Surrogate-model predictions

A chlorine–chlorine defect pair (Cl<sub>i</sub>–Cl<sub>i</sub>) in GaAs was studied in ML-predicted HSE06, where its binding energy for (Cl<sub>i</sub>-Cl<sub>i</sub>)<sup>×</sup> formed from Cl<sub>i</sub>′ + Cl<sub>i</sub><sup>•</sup> (isolated defects minus complex) equals 1.16 eV.
Within ML-predicted HSE06, a tungsten–carbon defect pair (W<sub>Ga</sub>–C<sub>N</sub>) in GaN is found to have a binding energy for E<sub>F</sub> at the VBM (isolated defects minus complex) of 1.2 eV.
Within ML-estimated HSE06, a nitrogen–magnesium defect pair (N<sub>i</sub>–Mg<sub>Ga</sub>) in β-Ga<sub>2</sub>O<sub>3</sub> is found to have a binding energy for Fermi level at the host's own trapped hole's level (isolated defects minus complex) of 0.77 eV.
Within ML-predicted HSE06, a pair made of vanadium in an interstitial position and a tungsten substitutional on hafnium in o-HfO<sub>2</sub> [Pca2<sub>1</sub>] is found to have a binding energy for (W<sub>Hf</sub>-vanadium<sub>i</sub>)<sup>•••••</sup> formed from W<sub>Hf</sub><sup>••</sup> + vanadium<sub>i</sub><sup>•••</sup> (isolated defects minus complex) of -0.64 eV.
A chlorine–aluminum defect pair (Cl<sub>i</sub>–Al<sub>W</sub>) in 2H-WSe<sub>2</sub> [P6<sub>3</sub>/mmc] was studied in estimated HSE06, where its binding energy for (Al<sub>W</sub>-Cl<sub>i</sub>)<sup>×</sup> formed from Al<sub>W</sub>′ + Cl<sub>i</sub><sup>•</sup> (isolated defects minus complex) equals 1.2 eV.
Within ML-HSE06, Li on Mg's site next to Te on O's site in MgO [Fm-3m] is found to have a binding energy for E<sub>F</sub> at the CBM (isolated defects minus complex) of 0.58 eV.
A gallium–carbon defect pair (Ga<sub>Al</sub>–C<sub>O</sub>) in rhombohedral LaAlO<sub>3</sub> [R-3c] was studied in ML-predicted HSE06, where its binding energy for (C<sub>O</sub>-Ga<sub>Al</sub>)′ formed from C<sub>O</sub>′ + Ga<sub>Al</sub><sup>×</sup> (isolated defects minus complex) equals 0.25 eV.
Within ML-predicted HSE06, interstitial Cl next to interstitial vanadium (V, which isn't a vacancy) in monoclinic ZrO2 [P21/c] is found to have a binding energy for (Cl<sub>i</sub>-vanadium<sub>i</sub>)′′ formed from Cl<sub>i</sub>′ + vanadium<sub>i</sub>′ (isolated defects minus complex) of 0.41 eV.
Within surrogate HSE06, a sulfur–boron defect pair (S<sub>Mo</sub>–B<sub>Mo</sub>) in molybdenite (MoS<sub>2</sub>) [P6<sub>3</sub>/mmc] is found to have a binding energy for (B<sub>Mo</sub>-S<sub>Mo</sub>)′′ formed from B<sub>Mo</sub>′′ + S<sub>Mo</sub><sup>×</sup> (isolated defects minus complex) of 0.52 eV.
Within estimated HSE06, Mg on Al's site next to interstitial vanadium (V, which isn't a vacancy) in wurtzite AlN [P63mc] is found to have a binding energy for (Mg<sub>Al</sub>-vanadium<sub>i</sub>)′ formed from Mg<sub>Al</sub>′ + vanadium<sub>i</sub><sup>×</sup> (isolated defects minus complex) of 0.36 eV.
Within ML-predicted HSE06, a potassium–silver defect pair (K<sub>i</sub>–Ag<sub>Sn</sub>) in rutile SnO<sub>2</sub> [P4<sub>2</sub>/mnm] is found to have a binding energy for (Ag<sub>Sn</sub>-K<sub>i</sub>)<sup>••</sup> formed from Ag<sub>Sn</sub><sup>•</sup> + K<sub>i</sub><sup>•</sup> (isolated defects minus complex) of 0.03 eV.
Within estimated HSE06, a sodium–hydrogen defect pair (Na<sub>i</sub>–H<sub>i</sub>) in ZnSe is found to have a binding energy for E<sub>F</sub> at the CBM (isolated defects minus complex) of 0.76 eV.
Within ML-HSE06, a zirconium–niobium defect pair (Zr<sub>Si</sub>–Nb<sub>Si</sub>) in alpha-quartz SiO<sub>2</sub> is found to have a binding energy for (Nb<sub>Si</sub>-Zr<sub>Si</sub>)′ formed from Nb<sub>Si</sub>′ + Zr<sub>Si</sub><sup>×</sup> (isolated defects minus complex) of 0.62 eV.
An iron–palladium defect pair (Fe<sub>i</sub>–Pd<sub>Si</sub>) in Si was studied in surrogate HSE06, where its binding energy for neutral defects (isolated defects minus complex) equals 0.98 eV.
An iron–lithium defect pair (Fe<sub>i</sub>–Li<sub>Zn</sub>) in InGaZnO<sub>4</sub> [P2/m] (an ordered alloy) was studied in ML-estimated HSE06, where its binding energy for E<sub>F</sub> at the VBM (isolated defects minus complex) equals 1.54 eV.
A molybdenum–carbon defect pair (Mo<sub>In</sub>–C<sub>P</sub>) in InP was studied in surrogate HSE06, where its binding energy for E<sub>F</sub> at the CBM (isolated defects minus complex) equals 0.25 eV.